Properties predicted by machine learning (not simulated directly).

calcium niobium oxynitride (CaNbO2N) [I4/mcm, #140], (101) face, from the bulk band edges
functional: ML-HSE06
IP: 5.83 eV